Read every value below as a machine-learned estimate of what the stated method would give, not as a calculation or measurement. Some random noise has been added.

For the interface between Ag(001) and WSi2(001) containing 6.5 atoms of Cl per square nanometre (remark: not checked against measurements), surrogate r2SCAN gives the relaxed separation work (lower of the values for leaving the impurity on the film or on the substrate) as about 0.34 J/m2.
For the binding energy (positive if bound) for neutral defects of the vacancy-hydrogen pair (V_Zn–H_S) in zinc blende ZnS, surrogate HSE06 yields 2.4 eV.
The surrogate r2SCAN prediction for the interface segregation energy of an extra S atom between lattice sites located at the Si(110)/SrSi boundary (remark: an idealized interface) is -3.2 eV.
The surrogate r2SCAN data give the bulk-to-interface segregation energy for the ScNi2Ga (relaxed from COD 1523490)/Si(001) heterointerface hosting a single Ni interstitial (remark: an idealized interface) as -1.20 eV.
The surrogate HSE06 binding energy Eb for neutral defects (positive if bound) for Bi on Zr's site next to interstitial Cr in monoclinic ZrO2 (P21/c) is about 1.8 eV.
If surrogate r2SCAN is used for substitutional S on the Si site at the plane of contact between NbNi3 and Si(111) (remark: an idealized interface), the resulting solute segregation energy (energy with the dopant at its preferred interface site less that with it in the semiconductor) is about -2.23 eV.
Surrogate r2SCAN predicts the relaxed work of separation (cost per unit area of detaching the film, with the impurity on the more favourable face) for TiAl-terminated Ti3AlC(001) covered first with 1.71 ML of Mg and then with K(110) (remark: not checked against measurements) to be about 0.4 J/m2.
System: the complex formed by substitutional Ta on the In site and interstitial Sc (Ta_In–Sc_i) in CuAu-I ordered In0.5Ga0.5As (P-4m2, an ordered alloy); functional: surrogate HSE06; pairing energy (neutral pair from neutral constituents, energy released on pairing): 0.1 eV.
For Pd on Si's site next to Sb on Si's site in diamond cubic Si (Fd-3m), the pairing energy (isolated defects minus complex) for neutral pair from neutral constituents at the surrogate HSE06 level of theory is 1.5 eV.
What does surrogate HSE06 give for the binding energy (positive if they attract) (between neutral defects) of the Ni(Ge)-Li(Si) complex in zinc-blende GeSi (an ordered alloy)? 0.6 eV.
Surrogate HSE06 neutral-state binding energy for single-layer MoSe2 with an added Cr atom on top of the layer sitting right next to one N atom adsorbed on the sheet: 2.7 eV.
Surrogate HSE06 puts the Eb for neutral defects (positive if bound) for an Ag–Nb defect pair (Ag_Si–Nb_Ge) in zinc-blende Si0.5Ge0.5 (F-43m, cubic, modeled as an ordered alloy) at 1.9 eV.
Our surrogate HSE06 estimate of the binding energy Eb (neutral defects, > 0 is attractive) for P on N's site next to interstitial Pt in wurtzite GaN (P63mc) is 1.4 eV.
Density functional theory with surrogate r2SCAN puts the relaxed work of separation for the Ir(111)/ZnGa2O4(001) stack with 4.3 atoms/nm² of O between the layers (remark: not checked against measurements) at 0.5 J/m2.
The entry for the P$_{\mathrm{Si}}$–Nb$_{\mathrm{i}}$ pair in zinc-blende SiGe (F$\bar{4}$3m, #216, long-range-ordered alloy) records the surrogate HSE06 pair binding energy (energy cost of separating the pair) for neutral defects as about 0.36 eV.
The pairing energy (positive means attraction) for neutral defects that surrogate HSE06 assigns to Y on Zn's site next to interstitial Cu in wurtzite ZnO (P63mc) is 0.0 eV.
